| formula | space group | functional | hole DOS effective mass [m_0] |
|---|---|---|---|
| triclinic Li2Nb3FeBi6O20 | P-1, no. 2 | ML-DFT (r2SCAN) | 4.0 |
| rhombohedral SrRuF6 | R-3m, no. 166 | ML-DFT (r2SCAN) | 16.3 |
| CoN6H18Cl7 | C2/m | ML-r2SCAN+U+rVV10 | 7.3 |
| monoclinic AgCuTiS3 | P21/m, no. 11 | ML-DFT (r2SCAN) | 1.63 |